Estimates for ideal, clean interfaces

| Compound | Theory | Work of separation [J/m²] |
|---|---|---|
| monoclinic TiS3(10-1) on a t-HfO2(101) substrate | estimated r2SCAN+rVV10 | 0.61 |
| P63mc BeO(11-20) on F-43m CdSe(110) | estimated r2SCAN+rVV10 | 0.23 |